Rough figures, taken from calculations and perturbed at random

| Crystal | Symmetry | System | Functional | Energy gain upon Al_Ga(0) + N_i(-1) → Al_Ga–N_i(-1) [eV] |
|---|---|---|---|---|
| wurtzite GaN | P63mc | Al occupying one Ga site in the first coordination shell of N at an interstitial site | approximate HSE06 | 0.4 |